Approximate values from a learned model.

At the ML-r2SCAN meta-GGA level, a neutral missing oxygen atom (Va_O) in monoclinic Y2AlVO6 (space group P2_1/c) (μ_O at the O-rich limit) shows a formation energy of 6.37 eV.
According to ML-r2SCAN meta-GGA, a neutral missing scandium atom (v_Sc) in tetragonal LaPdSc3 (space group I4mm) (μ_Sc at the Sc-rich limit) has a formation energy of 1.46 eV.